README: all listed values are machine-learned estimates of what the stated method would give and should not be cited as calculations or measurements. Some random noise has been added.

The value we adopt for the surrogate r2SCAN segregation energy (negative when the best interface site is more stable than a site inside the semiconductor) of a single titanium interstitial at the LaB6 (relaxed from COD 2104747)/Si(100) interface (remark: an idealized interface) is -1.7 eV.
For the segregation energy per atom (most stable interface position minus a position inside the semiconductor) for one zirconium atom in an interstitial position at the Si(111) face beneath a layer of V3Pd (remark: an idealized interface), the surrogate r2SCAN value is about -3.1 eV.
Method: surrogate r2SCAN; property: relaxed work of separation (cost per unit area of detaching the film, with the impurity on the more favourable face); structure: the Ir(001)/Nb2C(01-11) stack with sulfur impurities at 2.3e14 cm⁻² between the layers (remark: not checked against measurements); value: 3.2 J/m2.
We consider the Au-Y pair (Au_i–Y_Hf) in HZO (HfZrO4) (No. 7, ordered alloy structure), for which the surrogate HSE06 binding energy Eb for neutral pair from neutral constituents (positive means attraction) is about 1.56 eV.
In the case of a defect pair of an Au dopant on a Ge site and a Cu dopant on a Si site in zinc blende GeSi (compositionally ordered alloy), the binding energy (neutral pair from neutral constituents, > 0 is attractive) from surrogate HSE06 is 0.63 eV.
Going by surrogate HSE06, the binding energy (positive if they attract) (between neutral defects) for the P_{O}–Mn_{i} pair in monoclinic HfO2 (P2_1/c, no. 14) should be 3.6 eV.
We report the surrogate HSE06 binding energy (positive if they attract) (between neutral defects) for Al on Si's site next to Zr on Ge's site in zinc-blende SiGe (F-43m, an ordered alloy) as 0.40 eV.
The short answer is that the surrogate r²SCAN+rVV10 interfacial work of separation for the interface between Cu(001) and SnO(001) containing 8.7e14 carbon atoms per square centimetre (remark: this method failed a lab check: a work of adhesion's change between two substrates) is 0.6 J/m2.
The value we adopt for the surrogate r2SCAN interfacial work of separation (both surfaces relaxed, impurity retained by the one that binds it more strongly) of Ta2Si(112) covered first with a sheet density of 6.9e14 boron atoms per cm² and then with Au(111) (remark: not checked against measurements) is about 2.25 J/m2.
Going by surrogate r2SCAN, the interfacial segregation energy for aluminum on the Si sublattice at the buried interface of a-TaYO4-covered Si(100) (remark: an idealized interface; a learned potential made the glass) should be -0.8 eV.
Estimated interstitial trapping energy for the nitrogen interstitial bound to the dopant-decorated vacancy Te3V in diamond-cubic Ge (Fd-3m) (remark: all defects neutral) (surrogate HSE06): 0.8 eV.
